Neural-network predictions for known or invented materials (not simulated directly).

When the neutral oxygen vacancy in SrCu7O8 (space group P3m1) (O-rich chemical potentials) is calculated with ML-r2SCAN, the formation energy E_f is 2.05 eV.